Calculated results with some random noise added

approximate HSE06 run on beta-gallia, Mg_{Ga}-Zn_{Ga} finished: transition level below conduction band (-1/-2) = 2.77 eV
approximate HSE06 run on wurtzite aluminum nitride [P63mc], H_{i} center finished: transition level below conduction band (+1/-1) = 2.2 eV